Estimates, from a fitted model

# ML-estimated band gap energy [eV]; ML-estimated coefficient of thermal conductivity [W/(m K)]; ML-estimated linear thermal expansion coefficient [10⁻⁶ K⁻¹]
In<sub>2</sub>TeO<sub>6</sub>: 3.28, 19.3, 5.6
La<sub>0.672</sub>Ce<sub>0.288</sub>FeO<sub>3</sub>: 2.02, 3.79, 9.9
Mg<sub>2</sub>KBO<sub>3</sub>F<sub>2</sub>: 7.72, 3.16, 16.7
YbKO<sub>2</sub>: 4.47, 4.29, 13.6
tetragonal Na<sub>2</sub>Cd<sub>0.25</sub>Zn<sub>0.75</sub>SnS<sub>4</sub> (I-4): 2.63, 1.89, 15.3
VH<sub>7</sub>FeC<sub>3</sub>O<sub>2</sub>Br<sub>2</sub>: 2.45, 1.79, 20.8
Tb<sub>2</sub>Te<sub>2</sub>Se: 1.02, 1.30, 11.8
Ga<sub>5</sub>Sb<sub>3</sub>S<sub>3</sub>: 1.10, 3.24, 9.0
K0.16Cs1.84MgSn3Se8: 1.94, 0.53, 19.8
Ga<sub>0.71</sub>In<sub>0.29</sub>As<sub>0.67</sub>Sb<sub>0.33</sub>: 0.68, 5.3, 6.4
PbP<sub>2</sub>O<sub>6.75</sub>S<sub>0.25</sub>: 5.42, 1.32, 15.4
InAgSiSe<sub>4</sub>: 2.17, 0.75, 8.8
NaNbTe₂O₇: 3.54, 1.33, 15.3
Hg<sub>3</sub>Bi<sub>2</sub>S<sub>2</sub>Br<sub>8</sub>: 2.76, 0.356, 30.4
IrSmBa<sub>3</sub>O<sub>9</sub>: 0.88, 1.46, 11.7
Cu<sub>0.36</sub>Al<sub>1.64</sub>Se<sub>1.9</sub>: 2.25, 2.13, 11.4